# Machine-learning estimates for real and hypothetical materials

We ran ML-r2SCAN+U, with HSE06's ε∞ on BaSm2NiO5 (P2/m) and found that its static dielectric constant is 22.5.
We ran ML-HSE06 on the point defect Cl_{Se} in Sn₂B₄Se₁₃ (P2₁/c, No. 14) (remark: further charges may be stable) and found that its trap level E_t − E_v (0/+) is 0.81 eV.
We ran ML-r2SCAN+rVV10 on the Rh(001)–HfC(110) interface (remark: this method failed a lab check) and found that its W_sep is 5.24 J m⁻².
When P63/mmc InSe(0001) on R-3m KYS2(0001) is calculated with ML-r2SCAN+rVV10 (remark: this method failed a lab check), the W_sep is 0.21 J m⁻².
We ran ML-r²SCAN on the (10-11) surface of BaRh6Ge4 (P-6m2) and found that its E_surf is 1.50 J m⁻².
When the In₀.₁₂₅Ga₀.₈₇₅As₀.₆₈₇₅P₀.₃₁₂₅/Al₀.₆₈₇₅Ga₀.₃₁₂₅As₀.₂₅P₀.₇₅ heterojunction (substrate: GaAs(001)) is calculated with ML-HSE06 + spin-orbit coupling (remark: this method failed a lab check), the valence-band offset (In₀.₁₂₅Ga₀.₈₇₅As₀.₆₈₇₅P₀.₃₁₂₅ minus Al₀.₆₈₇₅Ga₀.₃₁₂₅As₀.₂₅P₀.₇₅) is 0.51 eV.
We ran ML-r²SCAN on TmNi₃Zn₉ (101̄) (C2/m, No. 12) and found that its electron work function is 4.08 eV.
We ran ML-r2SCAN+rVV10 with HSE06 band edges on the point defect Hᵢ in Na₂Se (Fm3̄m, No. 225) (remark: further charges may be stable) and found that its trap level E_t − E_v (0/+) is 1.72 eV.
When Ho₃ONSe₂ (C2/m, No. 12) is calculated with ML-r2SCAN+rVV10, the conduction-band effective mass is 0.98 m_e.
When Mn₃Al₂Si₄ (C2, No. 5) is calculated with ML-r²SCAN, the shear modulus is 124 GPa.
When C13H3BBr6F2N2Se (P-1) is calculated with ML-r2SCAN+rVV10, the conduction-band effective mass is 4.1 m_e.
When LaAlF₆ (0001) (R3̄m, No. 166) is calculated with ML-r²SCAN, the E_surf is 0.69 J m⁻².
When crystalline Mo₃Ni deposited on ZrO₂, with 2 O/nm² at the interface is calculated with ML-r²SCAN (remark: a learned potential made the glass), the ideal work of separation with unrelaxed surfaces is 2.90 J m⁻².
We ran ML-r²SCAN on Ba₈Ca₄MoSe₃O₂₄ (011) (P1, No. 1) and found that its E_surf is 0.94 J m⁻².
When Y₈Zn₄In₃Sn (Imm2, No. 44) is calculated with ML-r²SCAN, the shear modulus is 36.3 GPa.
When P41212 TeO2(101) on F-43m TmNiSb(100) is calculated with ML-r2SCAN+rVV10 (remark: this method failed a lab check), the W_sep is 1.68 J m⁻².
When the Al₀.₃₇₅Ga₀.₆₂₅As₀.₆₈₇₅P₀.₃₁₂₅/In₀.₅₆₂₅Al₀.₂₅Ga₀.₁₈₇₅As₀.₁₈₇₅P₀.₈₁₂₅ heterojunction (substrate: In₀.₂₅Ga₀.₇₅As(001)) is calculated with ML-HSE06 + spin-orbit coupling (remark: this method failed a lab check), the valence-band offset (Al₀.₃₇₅Ga₀.₆₂₅As₀.₆₈₇₅P₀.₃₁₂₅ minus In₀.₅₆₂₅Al₀.₂₅Ga₀.₁₈₇₅As₀.₁₈₇₅P₀.₈₁₂₅) is 0.28 eV.
We ran ML-r2SCAN+rVV10 on trigonal MgAl₂C₂(101̄1) covered by cubic Mo(100) (remark: this method failed a lab check) and found that its W_sep is 2.95 J m⁻².
We ran an ML model of a dielectric-dependent hybrid + spin-orbit coupling on the β-Al₀.₇₅In₀.₂₅GaO₃/β-Al₁.₂₅Ga₀.₇₅O₃ heterojunction (substrate: β-Al₀.₅Ga₁.₅O₃(2̄01)) (remark: this method failed a lab check) and found that its conduction-band offset (β-Al₁.₂₅Ga₀.₇₅O₃ minus β-Al₀.₇₅In₀.₂₅GaO₃) is 0.54 eV.
When the interface between NbN and AlGaAs₂(001) is calculated with ML-r2SCAN with HSE06 band edges (remark: this method failed a lab check), the barrier height Φ_Bn is 1.10 eV.
When a neutral O vacancy in LiFeO2 (R-3m) (O-rich) is calculated with ML-r²SCAN, the E_form is 4.26 eV.
We ran ML-r²SCAN on Ba₂NdGaO₅ (Cm, No. 8) (remark: without LO-TO splitting) and found that its highest Γ-point phonon frequency is 697 cm^-1.
When KLi₃Nd₂Sc₆Te₄ (P4mm, No. 99) is calculated with ML-r²SCAN, the shear modulus is 24.8 GPa.
When the (20-1) surface of SrTaCu2As3 (C2) is calculated with ML-r2SCAN+rVV10, the ionization potential (IP) is 4.27 eV.
When 4H-SiC covered by Al₀.₆Ta₀.₄O₁.₆₃N₀.₁₈ is calculated with ML-r2SCAN with hybrid band edges (remark: a learned potential made the glass; this method failed a lab check), the conduction band offset (Al₀.₆Ta₀.₄O₁.₆₃N₀.₁₈ relative to 4H-SiC) is 0.42 eV.
When the point defect Mg_{In} in In₃AlAs₄ (P4̄3m, No. 215) is calculated with ML-r2SCAN+rVV10 with HSE06 band edges (remark: further charges may be stable), the acceptor ionization energy (-/0) is 0.04 eV.
When La6MgRuO2 (Pm-3m) is calculated with ML-HSE06, the estimated bandgap is 0.00 eV.
We ran ML-r2SCAN+rVV10 on Si₀.₇₈Al₀.₁₅B₀.₀₇O₀.₉₂₅N₀.₆₄₃ glass (remark: a learned potential made the glass) and found that its formation energy per atom is -2.09 eV/atom.
We ran ML-HSE06 on the point defect Pᵢ in Ba₃Sr₃In₄P₈ (Fm3̄m, No. 225) (remark: further charges may be stable) and found that its acceptor ionization energy (-/0) is 0.74 eV.
When the TiN(001)–Pb-terminated PbTiO₃(100) interface is calculated with ML-r2SCAN+rVV10 with HSE06 band edges, the barrier height Φ_Bn is 0.48 eV.
When the dilute limit of Al doping in Ta (P6/mmm, No. 191) is calculated with ML-r²SCAN, the solution energy referenced to the solute's elemental chemical potential is -0.61 eV.
We ran ML-r2SCAN+rVV10 on (SiO₂)₀.₇₈₇(Al₂O₃)₀.₀₈₄(GeO₂)₀.₀₉(B₂O₃)₀.₀₃₉ glass (remark: a learned potential made the glass) and found that its mass density is 2.38 g/cm^3.